crystal & symmetry & method & estimated band gap volume deformation potential [eV] \\
\hline
SrWON$_{2}$ & P1, #1 & ML-r²SCAN & 3.2 \\
C$_{34}$H$_{30}$N$_{2}$BiO$_{12}$ & P$\bar{1}$, #2 & ML-r2SCAN+rVV10 & 0.7 \\
Ta$_{2}$Tl$_{3}$Cu$_{3}$S$_{8}$ (tantalum thallium copper sulfide) & Aem2, #39 & ML-r2SCAN+rVV10 & 1.4 \\
K3LuP2O8 & P-3m1 & ML-r²SCAN & -5.7 \\
K$_{2}$AgAs (potassium silver arsenide) & Cmcm, #63 & ML-r2SCAN+rVV10 & -0.3 \\
Y$_{2}$SnSe$_{4}$ (yttrium tin selenide) & Fd$\bar{3}$m, #227 & ML-r2SCAN+rVV10 & 4.2 \\
Ag5O4(PO4)2 & P-1 & ML-r²SCAN & -0.5 \\
CdAcAsO & Pmc2$_{1}$, #26 & ML-r2SCAN+rVV10 & -1.6 \\
Mg$_{4}$ThN$_{4}$ (magnesium thorium nitride) & P2/c, #13 & ML-r²SCAN & -1.9 \\
CsGe2VO6 & P21/c & ML-r2SCAN+U & -0.4 \\
Mo$_{2}$H$_{2}$CaO$_{4}$ & P4$_{3}$2$_{1}$2, #96 & ML-r2SCAN+rVV10 & 0.8 \\